Machine-learning estimates, not calculations

ThNiSn(100) [F4̄3m] covered by TaP(001) [I4₁md] | surrogate r2SCAN+rVV10 (remark: this method failed a lab check: work of separation) | work of separation: 3.44 J m-2
Al(100) [Fm3̄m] covered by TbZn(100) [Pm3̄m] | surrogate r2SCAN+rVV10 | work of separation: 2.48 J m-2
LaN(100) [Fm3̄m] covered by LuMg(100) [Pm3̄m] | surrogate r2SCAN+rVV10 (remark: this method failed a lab check: work of separation) | work of separation: 2.7 J m-2
Pd₁₃Te₃(100) [Fd3̄m] covered by LaSe(100) [Fm3̄m] | surrogate r2SCAN+rVV10 | work of separation: 2.42 J m-2
Pm-3m TbMg(110) on Pnnm PtGe2(101) | surrogate r2SCAN+rVV10 | work of separation: 2.66 J m-2
Zr(0001)/baddeleyite-type HfO₂(1̄11) interface | surrogate r2SCAN+rVV10 (remark: this method failed a lab check: a work of adhesion's change between two substrates) | work of separation: 2.3 J m-2
Lu₂Si₂O₇(010) [C2/m] covered by TaSi₂(101̄0) [P6₄22] | surrogate r2SCAN+rVV10 (remark: this method failed a lab check: work of separation) | work of separation: 1.85 J m-2
CdCl₂(0001) [R3̄m] covered by CoPt(100) [P4/mmm] | surrogate r2SCAN+rVV10 (remark: this method failed a lab check: work of separation) | work of separation: 0.47 J m-2
Im-3m Cs(110) on Pnma Co2Si(001) | surrogate r2SCAN+rVV10 | work of separation: 1.08 J m-2
P63/mmc Pr(0001) on P63/mmc Ta3AlC2(0001) | surrogate r2SCAN+rVV10 | work of separation: 3.26 J m-2
Ba(110)/Pd₂Si(101̄1) interface | surrogate r2SCAN+rVV10 (remark: this method has passed no lab check, and failed one on pairs that react) | work of separation: 2.24 J m-2
ScRh₃(100) [Pm3̄m] covered by Ni₃Si(100) [Pm3̄m] | surrogate r2SCAN+rVV10 | work of separation: 4.85 J m-2
Fm-3m Ag(111) on P63/mmc Nb2GaC(0001) | surrogate r2SCAN+rVV10 | work of separation: 3.23 J m-2
Pnma BaCu2S2(100) on Pm-3m BaSnO3(100) | surrogate r2SCAN+rVV10 | work of separation: 1.49 J m-2
SiO₂(101̄0) [P3₂21] covered by CaAg(010) [Cmcm] | surrogate r2SCAN+rVV10 (remark: this method failed a lab check: work of separation) | work of separation: 2.83 J m-2
GdAlO₃(110) [Pnma] covered by AlGaN₂(010) [Pmc2₁] [wurtzite (10-10)] | surrogate r2SCAN+rVV10 | work of separation: 2.16 J m-2
Ti₂AlN(0001) [P6₃/mmc] covered by PrB₆(111) [Pm3̄m] | surrogate r2SCAN+rVV10 | work of separation: 4.06 J m-2
C2/m TaTe2(20-1) on P4/mmm NbIr(100) | surrogate r2SCAN+rVV10 | work of separation: 1.87 J m-2
CaMg₂As₂(101̄1) [P3̄m1] covered by HfRu(110) [Pm3̄m] | surrogate r2SCAN+rVV10 (remark: this method failed a lab check: work of separation) | work of separation: 1.35 J m-2
RuO₂(100) [P4₂/mnm] covered by Ta₂Si(211) [I4/mcm] | surrogate r2SCAN+rVV10 | work of separation: 4.75 J m-2
WSi₂(101) [I4/mmm] covered by CrB₄(100) [Pnnm] | surrogate r2SCAN+rVV10 | work of separation: 4.05 J m-2
YCrO₃(110) [Pnma] covered by Rh(111) [Fm3̄m] | surrogate r2SCAN+rVV10 (remark: this method failed a lab check: work of separation) | work of separation: 1.57 J m-2
Pnnm FeSe2(010) on I4/mmm Sm2O2Te(103) | surrogate r2SCAN+rVV10 | work of separation: 0.69 J m-2
P63mc PbI2(0001) [4H polytype] on R-3m NiCl2(0001) | surrogate r2SCAN+rVV10 | work of separation: 0.18 J m-2